Machine-learning estimates, not calculations

We ran estimated HSE06 on the Ag_Zr substitutional defect next to Ca at a site normally held by Zr in monoclinic ZrO2 (remark: shallow levels aren't counted) and found that its distance of the -1/-3 level below the conduction band is 3.59 eV.
We ran ML-predicted HSE06 on one Mn atom in place of a host Ga atom adjacent to Na occupying one Ga site in ZB GaAs (remark: shallow levels aren't counted) and found that its charge transition level (-2/-3) below the conduction band minimum is 0.33 eV.
We ran estimated HSE06 on Mo on In's site next to a vacancy of In in CuAu-I ordered InGaAs2 [P-4m2] (an ordered alloy) (remark: shallow levels aren't counted) and found that its E_C − ε(-1/-2) is 0.06 eV.
We ran ML-HSE06 on S in place of one O atom next to Ti in place of one Si atom in zircon-type ZrSiO4 (remark: shallow levels aren't counted) and found that its 0/-1 transition level relative to the CBM (downward) is 1.56 eV.